# Estimates from a network trained on simulations for possibly hypothetical materials (not first-principles results)

Sc₃Rh₅Y₂ in P4/mbm, No. 127, neutral vacant Rh site, Rh-rich | ML-r²SCAN | defect formation energy: 1.77 eV
TlCo3Ni3MoO14 in P1 | ML-HSE | electronic contribution to the dielectric constant: 6.36
Ac₂Au₃Zn in Fmmm, No. 69 | ML-r²SCAN | free-carrier plasma frequency: 4.22 eV
Ga₂Zr₄As₂N₂H₁₆S₇ in C2/c, No. 15 | ML-HSE | estimated band gap Eg: 2.35 eV
Na3Pr2(BO3)3 in C222 | ML-r²SCAN | shear elastic modulus: 35.7 GPa
MgSiN2 in Pna21, (100) surface, from the bulk band edges | ML-HSE | E_vac − E_VBM: 6.18 eV
Ag₂GeTe₃ in Imm2, No. 44 | ML-r2SCAN+rVV10 (remark: without LO-TO splitting) | highest Γ-point phonon frequency: 221 cm⁻¹
PtTe₂/InP (100) | ML-r²SCAN | interface energy: 0.55 J/m²